Properties predicted by machine learning for real and hypothetical materials

## HfZn2Ir [P4/mmm]
ML-r2SCAN results
stiffness coefficient c11: 237 GPa

## TiCo4Ga5 [P4/mmm]
ML-r2SCAN results
stiffness coefficient c12: 106 GPa

## Ga2S3 [Amm2, No. 38]
ML-r2SCAN+rVV10 and r2SCAN results
binding energy of the electron polaron: 30 meV

## Sr24Sc6Ag5Sn2As [P2]
ML-r2SCAN results
R(650 nm): 54.3 %

## KZn2AlCl4 [P1]
ML-r2SCAN+rVV10 results
estimated lowest direct bandgap: 2.80 eV

## Hf10Zr5Ni3Ru12 [P4/mmm]
ML-r2SCAN results
smallest principal plasma frequency: 2.18 eV

## Ac2GeScO [P4/mmm, No. 123]
ML-r2SCAN+rVV10 results
volume-specific absorption cross-section σ_abs/V of a small sphere in H₂O (400–700 nm): 17.6 μm²/μm³

## Ca4Ta3O10 [I4/mmm, No. 139]
ML-r2SCAN results
interband ε2 at 0.75 eV: 3.38

## La12BeIn3 [P4/mmm, No. 123]
ML-r2SCAN results
A^U: 0.261

## CoNi2Cu3 [P4/mmm, No. 123]
ML-r2SCAN results
stiffness coefficient c66: 53.9 GPa

## CsBi(MoO4)2 [P-3]
ML-r2SCAN shifted to the HSE06 gap results
refractive index at 589 nm: 1.94

## GeSi7 [P-43m, No. 215], Sb substitutional on Ge (Sb_Ge), in the growth that favours it most
ML-r2SCAN with HSE06 band edges results
remark: further charges may be stable
energy of formation for net charge 0 with the electron chemical potential at the VBM: 1.08 eV